Estimates for ideal, clean interfaces

According to surrogate r²SCAN+rVV10, BaMg$_{2}$P$_{2}$(0001) deposited on BiOCl(001) has a separation work of 0.47 J/m2.
According to surrogate r²SCAN+rVV10, TiSi$_{2}$(001) (Cmcm) deposited on V$_{3}$S(101) has a separation work of 3.2 J/m2.